Calculated results with some random noise added

approximate r2SCAN predicts that interstitial Ni atoms in charge state 0 in Cu2O [Pn-3m] (cuprite) (remark: At the highest saddle the closed shell isn't the lowest electronic state) has a rate-limiting migration barrier (in all three dimensions) of 0.69 eV.
approximate HSE06 predicts that silicon in place of one hafnium atom beside aluminum at a zirconium site in Hf0.5Zr0.5O2 in hafnia's polar orthorhombic form, with Hf and Zr in alternate (001) planes (remark: some electrons of Al_Zr–Si_Hf(-2) may be the host's own; some electrons of Al_Zr–Si_Hf(-3) may be the host's own) has a -2/-3 thermodynamic level (from VBM) of 5.07 eV.
approximate HSE06 predicts that the 1NN complex of La substituting for Al with the H_i defect in α-Al2O3 [R-3c] has an energy released by the reaction La_Al(0) + H_i(-1) → La_Al–H_i(-1) of -0.04 eV.
approximate HSE06 gives a complex of an extra H atom between lattice sites and the Si-on-B substitution at nearest-neighbour separation in bulk hexagonal BN a binding energy evaluated at the conduction band's bottom of -0.6 eV.
approximate HSE06 gives Zr substituting for In and the Hf-on-In substitution side by side in bixbyite In2O3 a charge-conserving binding energy for Hf_In(+1) + Zr_In(+1) → Hf_In–Zr_In(+2) of -0.39 eV.
approximate HSE06 gives the interstitial Ni atom in the +2 charge state in HfO2 [Pca21] (polar orthorhombic, unpaired electrons: 2) a hopping barrier for long-range diffusion (along [0 0 1]) of 2.1 eV.
approximate HSE06 predicts that a nearest-neighbor pair of an extra, interstitial H atom and O at a N site in wurtzite AlN has a binding energy for E_F pinned at the valence band's top of -0.66 eV.
approximate r2SCAN predicts that F(i) in hcp Co has an activation energy for migration (in all three dimensions) of 0.09 eV.